Machine-learning estimates, not calculations

Crystal	Functional	Remark	W_sep [J m⁻²]
Pnma Co2Si(100) on P4/nmm Ba2OTe(001)	ML-predicted r2SCAN+rVV10	this method failed a lab check: work of separation	1.5
hexagonal WN (10-10)/cubic NaBr (100) interface	ML-predicted r2SCAN+rVV10	this method failed a lab check: work of separation	0.4
cubic RbCl (100)/cubic RbI (100) interface	ML-predicted r2SCAN+rVV10	-	0.2
trigonal SrZn2As2 (0001)/orthorhombic V2MoO8 (010) interface	ML-predicted r2SCAN+rVV10	-	1.1
Im-3m Na(111) on R-3m B13C2(0001)	ML-predicted r2SCAN+rVV10	-	2
hexagonal AlB2 (0001)/cubic TbHg (110) interface	ML-predicted r2SCAN+rVV10	-	3
MAX-phase V2GaC (0001)/hexagonal Co (10-11) interface	ML-predicted r2SCAN+rVV10	-	5.2
R-3m Pt2Te3(0001) on Fdd2 Ba3P4(010)	ML-predicted r2SCAN+rVV10	this method failed a lab check: work of separation	0.5
bcc V (110)/body-centered tetragonal In (001) interface	ML-predicted r2SCAN+rVV10	-	2.7
CuPd (110)/LiYF4 (112) (scheelite structure) interface	ML-predicted r2SCAN+rVV10	this method failed a lab check: a work of adhesion's change between two substrates	0.5
rhombohedral Y2C (0001)/TiO2 (101) [I41/amd] interface	ML-predicted r2SCAN+rVV10	this method failed a lab check: work of separation	2.7
In (101)/Si-terminated V3Si (111) (A15 structure) interface	ML-predicted r2SCAN+rVV10	this method has passed no lab check, and failed one on pairs that react	2.2
tetragonal Ba4Sb2O (001)/orthorhombic MgGeN2 (010) interface	ML-predicted r2SCAN+rVV10	-	0.9
tetragonal ZrH2 (101)/hexagonal BaAg5 (10-10) interface	ML-predicted r2SCAN+rVV10	-	1.6
Fe (110)/V2C (110) (ζ-Fe2N structure) interface	ML-predicted r2SCAN+rVV10	this method has passed no lab check, and failed one on pairs that react	4.7
cubic ScSb (100)/monoclinic Ca3V2O8 (100) interface	ML-predicted r2SCAN+rVV10	this method failed a lab check: work of separation	0.9
Tl (0001)/AlF3 (01−12) (rhombohedral trifluoride structure) interface	ML-predicted r2SCAN+rVV10	this method failed a lab check: a work of adhesion's change between two substrates	0.3
α-Mg3Sb2 (10-11)/InSe (0001) [P-6m2] interface	ML-predicted r2SCAN+rVV10	-	0.3
tetragonal TaAs (103)/fcc Co (100) interface	ML-predicted r2SCAN+rVV10	-	2.9
orthorhombic CaAg (001)/cubic SrN2O6 (110) interface	ML-predicted r2SCAN+rVV10	this method failed a lab check: work of separation	1.8
cubic LaMg2 (110)/delafossite PtCoO2 (01-12) interface	ML-predicted r2SCAN+rVV10	-	3.1
I4/mmm Ba3In2O6(001) on I-42d CuGaS2(110)	ML-predicted r2SCAN+rVV10	-	0.5
bcc Ta (111)/L12 NbIr3 (111) interface	ML-predicted r2SCAN+rVV10	-	4.9
fcc Al (110)/hexagonal Nb3S4 (10-10) interface	ML-predicted r2SCAN+rVV10	-	1.6
Fm-3m VN(100) on P-3m1 La2O2Se(0001)	ML-predicted r2SCAN+rVV10	this method failed a lab check: work of separation	1.1
orthorhombic OsP2 (101)/cubic SrF2 (110) interface	ML-predicted r2SCAN+rVV10	-	0.4
rhombohedral B (01-12)/trirutile Bi2MgO6 (100) interface	ML-predicted r2SCAN+rVV10	-	5.1
Pm-3m ScPt3(111) on Pm-3m PbTiO3(110)	ML-predicted r2SCAN+rVV10	this method failed a lab check: work of separation	1.9
orthorhombic V2MoO8 (010)/hexagonal BaAgP (11-20) interface	ML-predicted r2SCAN+rVV10	-	1.5
L12 NbRh3 (111)/cubic Co2MnGa (100) interface	ML-predicted r2SCAN+rVV10	-	5
tetragonal W5Si3 (110)/WC-type ZrTe (11-20) interface	ML-predicted r2SCAN+rVV10	-	2.6
cubic Fe (110)/stannite Cu2CdGeTe4 (103) interface	ML-predicted r2SCAN+rVV10	this method failed a lab check: work of separation	2.3